Crystal  Space group  Method  α_V/3 at 300 K [ppm/°C]
CaCo  P2₁3, no. 198  ML-r²SCAN  15.3